Read every value below as a machine-learned estimate of what the stated method would give, not as a calculation or measurement. Some random noise has been added.

In this work, the defect-pair binding energy for the Na_Si substitutional defect paired with Se substituting for Ge at nearest-neighbour distance in SiGe (F-43m) (remark: all defects neutral) at the ML-HSE06 level is 3.12 eV.
The table lists the ML-HSE06 defect binding energy (pair and separate parts all uncharged, positive means bound) for the As-on-O substitution directly beside interstitial Ag in HfZrO4 as 3.3 eV.
ML-HSE06 neutral-pair binding energy for La at a site normally held by Ge paired with Li occupying one Ge site at nearest-neighbour distance in SiGe: about 1.7 eV.
With ML-r2SCAN, the dopant segregation energy for an interface between PdGa and Si(110) containing B at a site normally held by Si (remark: an idealized interface) is -0.6 eV.
Using ML-HSE06, we find that the pair binding energy (neutral charge states, negative if unbound) for GaAs with substitutional P on the Ga site sitting right next to a single Cr atom replacing Ga is about 0.6 eV.
